In place of calculations or measurements, all entries below give a machine-learned model's estimate of what the named method would yield. Some random noise has been added.

Our estimated HSE estimate of the binding energy (positive if they attract) (between neutral defects) for the $\mathrm{Hf_{Sn}}$-$\mathrm{Zr_{i}}$ associate in α-SnO (P4/nmm) is about -0.3 eV.
Checked the estimated HSE Eb (neutral pair from neutral constituents, energy released on pairing) for an Oᵢ-Au_B pair in zinc blende BN and got 2.0 eV.
According to estimated HSE, the binding energy (positive if they attract) (between neutral defects) for the vacancy–Si complex (VO–SiZn) in wurtzite zinc oxide (P6₃mc, hexagonal) equals about -0.3 eV.
Using estimated HSE, we find that the binding energy of the complex (neutral defects, energy cost of separating the pair) for the complex formed by a vacant titanium site and a barium-for-titanium substitution (Va_Ti–Ba_Ti) in anatase TiO2 is 1.3 eV.
We consider the silicon–tungsten complex (Si_O–Wᵢ) in hafnium oxide (Pca2₁, no. 29), for which the estimated HSE E_b for neutral defects (positive means attraction) is about 2.9 eV.
